Estimates, from a fitted model

Note that the room-temperature ML-estimated bulk modulus K of NdO<sub>7</sub>Ti<sub>3</sub> is 140 gigapascals.